ML-r²SCAN predicts that CePt₅Sb (#148) has an optical absorption per unit volume of a small spherical particle in water between 400 and 700 nm of 11.8 μm²/μm³. ML-r²SCAN predicts that ZrV₂ (#227) has an optical absorption per unit volume of a small spherical particle in water between 400 and 700 nm of 11.0 μm²/μm³. ML-r²SCAN gives Ni3RuGa2 (Pmc21) an optical absorption per unit volume of a small spherical particle in water between 400 and 700 nm of 16.3 μm²/μm³. ML-r²SCAN gives Hf₂TiRu₅Si₂ (#127) an optical absorption per unit volume of a small spherical particle in water between 400 and 700 nm of 7.09 μm²/μm³. ML-r2SCAN+rVV10 predicts that BiSn₂As₂ (#12) has an optical absorption per unit volume of a small spherical particle in water between 400 and 700 nm of 8.97 μm²/μm³. ML-r²SCAN predicts that TbNi₆Ge₆ (#55) has an optical absorption per unit volume of a small spherical particle in water between 400 and 700 nm of 14.1 μm²/μm³. ML-r²SCAN predicts that LuVIn (#38) has an optical absorption per unit volume of a small spherical particle in water between 400 and 700 nm of 14.8 μm²/μm³. ML-r²SCAN predicts that W₂CuSn (#11) has an optical absorption per unit volume of a small spherical particle in water between 400 and 700 nm of 10.6 μm²/μm³.